Approximate values from a learned model for possibly hypothetical materials

We ran ML-HSE06+SOC on the In0.1875Al0.125Ga0.6875As/In0.4375Al0.5Ga0.0625P interface, (001) orientation, at the in-plane lattice constant of In0.3125Al0.6875P (remark: this method failed a lab check) and found that its VBM of the first layer relative to the second layer is 0.82 eV. When In0.375Ga0.625As/InAs0.8125P0.1875 on In0.375Al0.4375Ga0.1875Sb(001) is calculated with ML-HSE06+SOC (remark: this method failed a lab check), the VBM of the first layer relative to the second layer is 0.26 eV. We ran ML-HSE06+SOC on In0.375Ga0.625As0.8125Sb0.1875/Hg0.3125Mg0.6875S on GaAs(001) (remark: this method failed a lab check) and found that its VBM of the first layer relative to the second layer is 2.00 eV. We ran ML-HSE06+SOC on the In0.25Al0.5625Ga0.1875As/GaAs interface, (001) orientation, at the in-plane lattice constant of InP (remark: this method failed a lab check) and found that its VBM of the first layer relative to the second layer is -0.40 eV. When In0.5Ga0.5As/InAs0.625P0.375 on GaSb(001) is calculated with ML-HSE06+SOC (remark: this method failed a lab check), the VBM of the first layer relative to the second layer is 0.24 eV. When the SiGe (Ge content 75%)/In0.0625Al0.75Ga0.1875As0.8125P0.1875 interface, (001) orientation, at the in-plane lattice constant of Si0.5Ge0.5 is calculated with ML-HSE06+SOC (remark: this method failed a lab check), the VBM of the first layer relative to the second layer is 0.83 eV. We ran ML-HSE06+SOC on the In0.1875Al0.0625Ga0.75Sb/InAlSb (In content 50%) interface, (110) orientation, at the in-plane lattice constant of CdSe0.75Te0.25 (remark: this method failed a lab check) and found that its VBM of the first layer relative to the second layer is 0.12 eV. When the GeSn (Sn content 6.25%)/In0.125Ga0.875As0.25P0.75 interface, (001) orientation, at the in-plane lattice constant of AlAs0.9375P0.0625 is calculated with ML-HSE06+SOC (remark: this method failed a lab check), the VBM of the first layer relative to the second layer is 0.95 eV. When the In0.4375Al0.5625As0.375Sb0.625/InAs interface, (001) orientation, at the in-plane lattice constant of Zn0.75Cd0.25Te is calculated with ML-HSE06+SOC (remark: this method failed a lab check), the VBM of the first layer relative to the second layer is 0.17 eV. We ran ML-HSE06+SOC on the InGaAs (In content 50%)/AlAs interface, (001) orientation, at the in-plane lattice constant of InP (remark: this method failed a lab check) and found that its VBM of the first layer relative to the second layer is 0.40 eV. When the GaP/GaAsSb (Sb content 93.75%) interface, (001) orientation, at the in-plane lattice constant of In0.9375Ga0.0625P is calculated with ML-HSE06+SOC (remark: this method failed a lab check), the VBM of the first layer relative to the second layer is -0.89 eV. We ran ML-HSE06+SOC on the InGaP (In content 56.25%)/ZnSe interface, (001) orientation, at the in-plane lattice constant of GaAs (remark: this method failed a lab check) and found that its VBM of the first layer relative to the second layer is 0.42 eV. When the InGaAs (In content 68.75%)/InAlAs (In content 81.25%) interface, (110) orientation, at the in-plane lattice constant of InAs is calculated with ML-HSE06+SOC (remark: this method failed a lab check), the VBM of the first layer relative to the second layer is 0.13 eV. When the InP/InAlAs (In content 62.5%) interface, (001) orientation, at the in-plane lattice constant of In0.25Ga0.75As is calculated with ML-HSE06+SOC (remark: this method failed a lab check), the VBM of the first layer relative to the second layer is -0.31 eV. When In0.125Ga0.875Sb/AlAs0.125P0.875 on GaSb(001) is calculated with ML-HSE06+SOC (remark: this method failed a lab check), the VBM of the first layer relative to the second layer is 1.01 eV. When the InAsP (P content 93.75%)/Al0.625Ga0.375As0.5625Sb0.4375 interface, (001) orientation, at the in-plane lattice constant of GaAs is calculated with ML-HSE06+SOC (remark: this method failed a lab check), the VBM of the first layer relative to the second layer is -0.57 eV. We ran ML-HSE06+SOC on In0.125Ga0.875Sb/AlSb on Al0.1875Ga0.8125Sb(001) (remark: this method failed a lab check) and found that its VBM of the first layer relative to the second layer is 0.49 eV. When the InAlAs (In content 43.75%)/AlGaAs (Al content 43.75%) interface, (001) orientation, at the in-plane lattice constant of In0.9375Al0.0625P is calculated with ML-HSE06+SOC (remark: this method failed a lab check), the VBM of the first layer relative to the second layer is -0.22 eV. We ran ML-HSE06+SOC on GaSb/In0.4375Ga0.5625As0.75Sb0.25 on GaSb(110) (remark: this method failed a lab check) and found that its VBM of the first layer relative to the second layer is 0.29 eV. We ran ML-HSE06+SOC on the ZnS0.4375Se0.375Te0.1875/CdMgS (Cd content 25%) interface, (001) orientation, at the in-plane lattice constant of GaAs (remark: this method failed a lab check) and found that its VBM of the first layer relative to the second layer is 1.49 eV. We ran ML-HSE06+SOC on the ZnMgS (Zn content 43.75%)/AlGaP (Al content 87.5%) interface, (001) orientation, at the in-plane lattice constant of GaAs (remark: this method failed a lab check) and found that its VBM of the first layer relative to the second layer is -1.31 eV. We ran ML-HSE06+SOC on the ZnS0.125Se0.375Te0.5/GaAs interface, (001) orientation, at the in-plane lattice constant of In0.25Ga0.75As (remark: this method failed a lab check) and found that its VBM of the first layer relative to the second layer is -0.38 eV. We ran ML-HSE06+SOC on the In0.25Al0.625Ga0.125N/In0.125Al0.625Ga0.25N interface, (0001) orientation, at the in-plane lattice constant of AlN (remark: this method failed a lab check) and found that its VBM of the first layer relative to the second layer is 0.17 eV. When the AlGaSb (Al content 12.5%)/InGaSb (In content 50%) interface, (001) orientation, at the in-plane lattice constant of AlAs0.9375P0.0625 is calculated with ML-HSE06+SOC (remark: this method failed a lab check), the VBM of the first layer relative to the second layer is -0.21 eV.